A fitted model's guesses.

Within ML-DFT-r2SCAN, Cr3Si4Te3Mo2O24 (space group P1) is found to have a static dielectric constant of 9.
Within ML-r2SCAN+U, Mn₃O₈Pd (space group R-3m) is found to have a formation energy of -1.4 eV per atom.
Within ML-r2SCAN+rVV10, the hexagonal carbon(0001)/anti-Ruddlesden-Popper Ba₄Bi₂O(001) interface, fit 2 (remark: this method failed a lab check) is found to have a work of separation of 0.4 J/m².
Within ML-r2SCAN+rVV10, Ba₃CoMg₃MnSe₈ (space group R3) (calculated at 300 K) is found to have an isotopically pure lattice thermal conductivity of 0.8 W/(m K).